Estimates for ideal, clean interfaces

| crystal | method | remark | work of separation W_sep [J/m^2] |
|---|---|---|---|
| Cmcm InPO4(011) on Pmc21 AlGaN2(100) [wurtzite (11-20)] | ML-estimated r²SCAN+rVV10 | - | 1.5 |
| SrVO3(110)–Sn(100) interface | ML-estimated r²SCAN+rVV10 | this method has passed no lab check, and failed one on pairs that react | 0.62 |
| Fm-3m RbH(110) on Immm CsO(010) | ML-estimated r²SCAN+rVV10 | - | 0.33 |
| monoclinic Pt3Si(110) on bcc Nb(110) | ML-estimated r²SCAN+rVV10 | - | 4.79 |